VCAl (space group P4/nmm); ML-r2SCAN meta-GGA; Fermi-surface rms average of vF: 3.7 ×10⁵ m/s
BaAu4Ga4 (space group P42/nmc); ML-r2SCAN meta-GGA; Fermi-surface rms average of vF: 6.5 ×10⁵ m/s
Ba4Cu3Ge (space group Pmm2); ML-r2SCAN meta-GGA; Fermi-surface rms average of vF: 3.1 ×10⁵ m/s
Zr5NiGe5Ir (space group I4/mmm); ML-r2SCAN meta-GGA; Fermi-surface rms average of vF: 3.1 ×10⁵ m/s